Learned estimates of DFT results for known or invented materials.

Compound, Symmetry, Functional, Predicted bandgap [eV]
Zr3Al2O, P4132, ML-HSE, 0.00
triclinic LaNiInRuO₆, "P1̄, triclinic", ML-HSE, 1.79
SrVSeO6, P-31c, ML-G0W0 with spin-orbit coupling, 2.58
LaPO4, P6222, ML-HSE, 7.07
Cs2AgAlF6, Pmn21, ML-HSE, 5.26
RbGe3As3, I-4, ML-G0W0 with spin-orbit coupling, 1.49
cubic Nb₃Zn₃N, "Fd3̄m, cubic", ML-HSE, 0.00
trigonal Ca₆BN₄, "P3m1, trigonal", ML-HSE, 0.00
Pb2O(SeO4), C2/m, ML-HSE, 3.88
monoclinic Sr₂PtTiO₆, "P2₁/c, monoclinic", ML-HSE, 2.59
orthorhombic ZrTiH₄Se₂, "Pnma, orthorhombic", ML-HSE, 0.58
hexagonal InCoO₃, "P6₃/mmc, hexagonal", ML-GW (G0W0 from HSE06), 2.99